Estimates, from a fitted model

Columns: ML-estimated band gap E_g [eV]; ML-estimated bulk modulus B [GPa]; ML-estimated static dielectric constant; ML-estimated shear modulus [gigapascals]
SnH$_{5}$CI$_{2.46}$Br$_{0.54}$N$_{2}$ (Amm2, no. 38) = 1.64 10.3 7.2 5.6
Hg(ScS$_{2}$)$_{2}$ = 1.68 83 17.4 26.3
Ca$_{3}$WN$_{4}$ = 2.79 85 12.3 42.8
MgO$_{0.75}$S$_{0.25}$ = 5.96 123 11.3 93
SnSe0.61S0.39 = 0.94 35.6 30.7 20.8
CsYbTe$_{2}$ = 1.72 29.8 11.1 14.2
Cs$_{1.95}$Rb$_{0.05}$TeCl$_{6}$ = 2.83 13.0 7.1 6.8
TiO$_{1.9}$N$_{0.1}$ = 2.92 202 52 81
BeIn8Te13 = 1.10 27.4 13.7 13.8
Mg2YGaTe4.12O0.88 = 1.39 38.1 14.2 18.6
AgHgIn$_{0.88}$Sb$_{0.12}$Se$_{3}$ = 1.20 41.4 16.7 13.2
Na$_{0.39}$K$_{0.61}$AsSe$_{2}$ = 1.89 17.5 12.8 9.5
Si$_{0.95}$C$_{0.05}$I$_{4}$ = 3.05 8.7 4.87 4.44
Tl$_{2}$MgSiO$_{4}$ = 3.63 52 14.8 24.5
FeN$_{1.95}$Al$_{0.05}$C$_{2}$S$_{2}$ = 3.16 23.3 6.5 13.3
BeAg₁.₈Cu₀.₂GeSe₄ = 1.95 58 10.1 20.5
K$_{0.25}$Li$_{0.75}$H$_{5}$O$_{3}$ = 6.51 24.8 6.4 15.0
GePdSe3 = 1.59 26.1 10.9 13.2
K$_{0.95}$Rb$_{0.05}$LaS$_{2}$ = 3.80 39.9 11.1 23.4
V$_{4}$SnTe$_{2.8}$S$_{1.2}$ = 0.08 60 18.2 33.4
La$_{2}$B(AsO$_{4}$)$_{3}$ = 5.62 106 10.5 44.1
TlSbP$_{2}$S$_{6}$ = 2.30 20.2 20.2 11.1
TlBe$_{2}$GaSe$_{0.05}$Te$_{3.95}$ = 1.50 36.1 14.3 19.9
K₀.₃Tl₀.₇ZnB₃O₆ = 3.86 57 7.4 30.3
KAgMnS$_{2}$ = 2.21 36.6 11.8 17.3
Nd$_{3}$SbO$_{3}$ = 0.99 91 24.2 37.3
P$_{0.7}$Sb$_{0.3}$ (Cmce, no. 64) = 0.11 31.7 18.0 21.9
Cs$_{3}$GeO$_{3}$ = 3.63 29.5 9.3 11.8
Zn0.79Mn0.21O = 3.07 133 8.7 39.4
GdCoO$_{3}$ (Pnma, no. 62) = 1.32 181 18.2 93
Mg$_{2}$InS$_{3}$ = 2.72 54 17.9 31.5
SrY$_{2}$Te$_{2}$Se$_{2}$ = 1.86 49.3 14.1 24.5